Predictions of a model fitted to DFT (not simulated directly)

Calculations on Sc2B3 (space group Cmcm) with ML-r²SCAN yield a vt of 6.36 km s⁻¹.
Calculations on TaNbP (space group Pnma) with ML-r²SCAN yield a vt of 3.17 km s⁻¹.
Calculations on Ti3Ru2Ag (space group P4/mmm) with ML-r²SCAN yield a vt of 2.98 km s⁻¹.
With ML-r2SCAN+rVV10, we obtain for LaIrSb (space group P4/nmm) a vt of 1.82 km s⁻¹.
Calculations on Ti2Te3 (space group P21/m) with ML-r2SCAN+rVV10 yield a vt of 2.21 km s⁻¹.
Calculations on Ti8In4ON3 (space group P-1) with ML-r²SCAN yield a vt of 3.59 km s⁻¹.
With ML-r²SCAN, we obtain for CoCu2Pt2 (space group I4/mmm) a vt of 2.27 km s⁻¹.
Calculations on Sc4Cu3Au (space group Pmm2) with ML-r²SCAN yield a vt of 1.86 km s⁻¹.
With ML-r²SCAN, we obtain for SrRu2Sb2 (space group I4/mmm) a vt of 2.46 km s⁻¹.
Calculations on Ca5MgO6 (space group P-3m1) with ML-r2SCAN+U yield a vt of 4.94 km s⁻¹.
With ML-r²SCAN, we obtain for Ba4Zn(CN2)4F2 (space group P21/c) a vt of 2.27 km s⁻¹.
Calculations on Sc6IrTe5 (space group C2/m) with ML-r2SCAN+rVV10 yield a vt of 2.42 km s⁻¹.